According to ML-r²SCAN shifted to the HSE06 gap, RbLiUTe3 in Cmcm has an estimated optical absorption onset relative to Eg of 0.198 eV.
According to ML-r²SCAN shifted to the HSE06 gap, K2TiCr2O6 in P-3m1 has an estimated optical absorption onset relative to Eg of 0.143 eV.
According to ML-r²SCAN+rVV10 shifted to the HSE06 gap, Ge18H17YO4 in P21 has an estimated optical absorption onset relative to Eg of 0.147 eV.
At the ML-r²SCAN+rVV10 shifted to the HSE06 gap level, FrNa2Gd2LuPo6 in P-1 shows an estimated optical absorption onset relative to Eg of 0.412 eV.
According to ML-r²SCAN+rVV10 shifted to the HSE06 gap, ZnGa4Sb4Te in P1 has an estimated optical absorption onset relative to Eg of 0.093 eV.
According to ML-r²SCAN+rVV10 shifted to the HSE06 gap, GaAsP2 in Cm has an estimated optical absorption onset relative to Eg of 0.703 eV.
According to ML-r²SCAN shifted to the HSE06 gap, CaNd2ZrN4 in Fmm2 (remark: 4f levels left out) has an estimated optical absorption onset relative to Eg of 0.250 eV.
At the ML-r²SCAN shifted to the HSE06 gap + SOC level, SrAlPbH in P3m1 shows an estimated optical absorption onset relative to Eg of 0.312 eV.
At the ML-r²SCAN+U shifted to the HSE06 gap level, MgCoSn2V3(PO4)6 in P1 shows an estimated optical absorption onset relative to Eg of 0.028 eV.
According to ML-r²SCAN+rVV10 shifted to the HSE06 gap, C12H12LiNO3S in P21 has an estimated optical absorption onset relative to Eg of 0.044 eV.
According to ML-r²SCAN shifted to the HSE06 gap, MnCd(SO3)2 in P21/c has an estimated optical absorption onset relative to Eg of 0.320 eV.
According to ML-r²SCAN+rVV10 shifted to the HSE06 gap, C4H14CoN8O6 in P-1 has an estimated optical absorption onset relative to Eg of 0.479 eV.
At the ML-r²SCAN shifted to the HSE06 gap level, SiHBr in P21/m shows an estimated optical absorption onset relative to Eg of 0.102 eV.
According to ML-r²SCAN shifted to the HSE06 gap, Cs2Pa6H12C12O19 in Cc has an estimated optical absorption onset relative to Eg of 0.050 eV.
At the ML-r²SCAN shifted to the HSE06 gap level, Ge2PtSnO6 in R-3m shows an estimated optical absorption onset relative to Eg of 0.715 eV.
At the ML-r²SCAN+rVV10 shifted to the HSE06 gap level, TcClF3 in Cmmm shows an estimated optical absorption onset relative to Eg of 0.175 eV.
According to ML-r²SCAN shifted to the HSE06 gap, Ba4GeN4 in P-1 has an estimated optical absorption onset relative to Eg of 0.316 eV.
According to ML-r²SCAN+U shifted to the HSE06 gap, ZnCr2SnO6 in R3 has an estimated optical absorption onset relative to Eg of 0.214 eV.
At the ML-r²SCAN shifted to the HSE06 gap + SOC level, K4Mg3Mn3Tl2Cl18 in C2/c shows an estimated optical absorption onset relative to Eg of 0.154 eV.
According to ML-r²SCAN+rVV10 shifted to the HSE06 gap, Ba4Te3O in Pmmm has an estimated optical absorption onset relative to Eg of 0.288 eV.
According to ML-r²SCAN+rVV10 shifted to the HSE06 gap, LaCd3As3 in Ama2 has an estimated optical absorption onset relative to Eg of 0.270 eV.
According to ML-r²SCAN shifted to the HSE06 gap, Ba3SrGe8O8N8 in P-1 has an estimated optical absorption onset relative to Eg of 0.309 eV.
At the ML-r²SCAN+rVV10 shifted to the HSE06 gap level, In(TeO3)Br in P21/c shows an estimated optical absorption onset relative to Eg of 0.153 eV.
According to ML-r²SCAN shifted to the HSE06 gap, sodium chloride (NaCl) in P1 has an estimated optical absorption onset relative to Eg of 0.021 eV.